Compound	Space group	Functional	Remark	Result
non-crystalline Y0.58Al0.22Si0.2O1.6	-	ML-r²SCAN+rVV10	a learned potential made the glass	Young's modulus 109 GPa
CH3RbO4S	P2_1/c	ML-r²SCAN+rVV10	-	shear modulus 9.4 GPa